formula; space group; system; method; remark; result
B2O3(01−11) with a NiAl(110) overlayer; -; -; ML-r2SCAN+rVV10 with HSE06 band edges; -; n-type SBH 3.33 eV
LiCd2BiS4 (lithium cadmium bismuth sulfide); #82; (116) face; ML-r²SCAN; -; surface energy per unit area 0.39 J m⁻²
Ti3As3WO16; #127; -; ML-r²SCAN; -; estimated E_gap 0.04 eV
Sc2Cr4BiTe5; C2/m; -; ML-r2SCAN+rVV10; -; shear modulus G 27.8 GPa
cubic C(100)/tetragonal BaAu2O4(112); -; -; ML-r2SCAN+rVV10 with HSE06 band edges; -; valence band discontinuity ΔEv (positive if higher in C) 0.43 eV
BaMgSe2 (barium magnesium selenide); #62; (013) face, from the bulk band edges; ML-HSE06; -; ionization energy 5.17 eV
amorphous Y26Ge12.2O58.7N3.1; -; -; ML-r²SCAN; a learned potential made the glass; ΔE_form -3.09 eV/atom
β-In0.5Al1.5O3/β-Ga1.5Al0.5O3 heterojunction grown on β-AlIn0.25Ga0.75O3(−201); -; -; an ML model of a dielectric-dependent hybrid+SOC; this method failed a lab check; conduction band discontinuity ΔEc (positive if higher in β-Al0.5Ga1.5O3) -0.65 eV
CuAuF5 (copper gold fluoride); #2; V_Au^{0} center, Au-rich limit; ML-r2SCAN+U; -; ΔEf 4.45 eV
Nb3WC3 (niobium tungsten carbide); #160; -; ML-r²SCAN; -; formation enthalpy -0.48 eV/atom
KSbN2; #1; -; ML-r2SCAN+rVV10; -; bulk modulus K 47.1 GPa
amorphous hafnium-germanium-silicon (22 at.% Hf, 22 at.% Ge and 56 at.% Si); -; -; ML-r2SCAN with HSE06's shift; "a learned potential made the glass; this method failed a lab check"; estimated band gap energy by the Tauc method 1.79 eV
a-SiO2/(W,Mg)Ox/a-HfO2 (W:Mg = 75:25 in the interlayer); -; -; ML-r²SCAN; "a learned potential made the glass; this method failed a lab check; the HfO2 is largely crystalline"; shift in threshold voltage -0.194 V
Li3Hf3Zr3Ti2Si12Pd3; #123; (001) face; ML-r²SCAN; -; work function Φ 3.38 eV
PtGe15S8Se8; #1; -; ML-r²SCAN; -; estimated E_gap 0.69 eV
amorphous Fe49Ge30Si21 oxide; -; -; ML-r2SCAN+rVV10; a learned potential made the glass; per-atom formation energy -2.18 eV/atom
MnCr8Fe6Co6 intermetallic; #10; -; ML-r²SCAN; -; formation enthalpy 0.08 eV/atom
Ba3Fe2Ge4O14; #5; (010) face; an ML model of the study of adsorption in HSE06 (starting from r2SCAN's structures); -; H adsorption energy (HSE06) -1.04 eV
Ga9Al7O24 (gallium aluminum oxide); #6; -; ML-HSE06; -; high-frequency dielectric constant 3.15
LiGaTe2; Cc; (001) surface; ML-r²SCAN; -; surface energy per unit area 0.35 J m⁻²
tetragonal Sr2ZnN2(001)/tetragonal CuBSe2(101), coincidence cell 2; -; -; ML-r2SCAN+rVV10 with HSE06 band edges; -; valence band discontinuity ΔEv (positive if higher in Sr2ZnN2) 0.58 eV
OsSeS; Pca21; -; ML-HSE06; -; estimated E_gap 0.95 eV
Zr2Si/GaSb(110) metal-semiconductor junction; -; -; ML-r2SCAN with HSE06 band edges; this method failed a lab check; n-type SBH 0.32 eV
Ho3Sc intermetallic; #194; -; ML-r²SCAN; -; Drude plasma frequency 2.75 eV